Estimates for ideal, clean interfaces

formula & method & remark & W$_{sep}$ [J m-2] \\
\hline
half-Heusler YNiSb (110)/tetragonal KN$_{3}$ (100) interface & ML-r2SCAN+rVV10 & - & 1.1 \\
NaCl-type PaAs (100)/trigonal SrZn$_{2}$As$_{2}$ (10-11) interface & ML-r2SCAN+rVV10 & this method failed a lab check: work of separation & 1.22 \\
trigonal MgI$_{2}$ (0001)/monoclinic BiVO$_{4}$ (010) interface & ML-r2SCAN+rVV10 & - & 0.25 \\
hexagonal Tb (0001)/tetragonal Ta$_{3}$B$_{2}$ (100) interface & ML-r2SCAN+rVV10 & - & 3.89 \\
hexagonal Nb$_{3}$Se$_{4}$ (10-10)/NaCl-type NaI (100) interface & ML-r2SCAN+rVV10 & this method failed a lab check: work of separation & 0.53 \\
tetragonal Ta$_{2}$B (001)/rhombohedral CuGaO$_{2}$ (01-12) interface & ML-r2SCAN+rVV10 & this method failed a lab check: work of separation & 2.75 \\
interface between Pt (111) and MoO$_{2}$ (100) (tugarinovite structure) & ML-r2SCAN+rVV10 & this method has passed no lab check, and failed one on pairs that react & 1.63 \\
rhombohedral Y$_{2}$C (10-14)/hexagonal CdSe (11-20) interface & ML-r2SCAN+rVV10 & this method failed a lab check: work of separation & 1.67 \\
Pmmn CuTe(001) on P-62m TaN(10-10) & ML-r2SCAN+rVV10 & - & 1.66 \\
P6/mmm LaZn5(0001) on Fm-3m Au(100) & ML-r2SCAN+rVV10 & - & 2.98 \\
Im-3m Mo(110) on Pnma NiGe(001) & ML-r2SCAN+rVV10 & - & 3.66 \\
γ-Ni (100)/rhombohedral PdCoO$_{2}$ (01-12) interface & ML-r2SCAN+rVV10 & - & 3.08 \\
monoclinic NbSb$_{2}$ (10-1)/tetragonal SnO$_{2}$ (101) interface & ML-r2SCAN+rVV10 & this method failed a lab check: work of separation & 1.27 \\
P42/mnm TaO2(100) on P63/mmc CuAlO2(11-20) & ML-r2SCAN+rVV10 & this method failed a lab check: work of separation & 1.49 \\
Fd-3m Ge(100) on P21/c Ca3WO6(001) & ML-r2SCAN+rVV10 & - & 1.6 \\
CaCu5-type ThIr$_{5}$ (10-10)/hexagonal Zr (10-10) interface & ML-r2SCAN+rVV10 & - & 6 \\